Estimates for ideal, clean interfaces

surrogate r²SCAN+rVV10 gives Ni$_{2}$In$_{3}$(01$\bar{1}$1) grown on YPd$_{3}$(100) an interfacial work of separation of 2.82 J/m².

surrogate r²SCAN+rVV10 gives Ce(111)/V$_{2}$C(111) (remark: this method has passed no lab check, and failed one on pairs that react) an interfacial work of separation of 3.27 J/m².

surrogate r²SCAN+rVV10 predicts that R-3m AgScO2(01-12) on Pnma YScO3(100) has an interfacial work of separation of 1.44 J/m².

surrogate r²SCAN+rVV10 predicts that R-3m NaInSe2(10-14) on P-4m2 AlInAs2(112) [zincblende (110)] has an interfacial work of separation of 0.6 J/m².

surrogate r²SCAN+rVV10 predicts that IrO$_{2}$(101) grown on Ta$_{3}$AlC$_{2}$(0001) has an interfacial work of separation of 5.66 J/m².

surrogate r²SCAN+rVV10 predicts that Au(100) grown on CuAu(110) has an interfacial work of separation of 2.68 J/m².

surrogate r²SCAN+rVV10 gives FeP$_{2}$(010) grown on B$_{6}$O(01$\bar{1}$2) an interfacial work of separation of 3.67 J/m².

surrogate r²SCAN+rVV10 predicts that Ir(001) on Ti-ended Ti3SiC2(0001) (312 MAX structure) (remark: this method has passed no lab check, and failed one on pairs that react) has an interfacial work of separation of 6.81 J/m².

surrogate r²SCAN+rVV10 gives SnO$_{2}$(110) grown on KBr(100) an interfacial work of separation of 0.54 J/m².

surrogate r²SCAN+rVV10 predicts that hexagonal ZnS(10$\bar{1}$0) grown on Xe(111) has an interfacial work of separation of 0.18 J/m².

surrogate r²SCAN+rVV10 gives P63/m Ti3Se4(10-10) on Pm-3m ScF3(110) (remark: this method failed a lab check: work of separation) an interfacial work of separation of 0.83 J/m².

surrogate r²SCAN+rVV10 gives P-6m2 LiPd(0001) on Cmcm ZrSi(001) an interfacial work of separation of 3.39 J/m².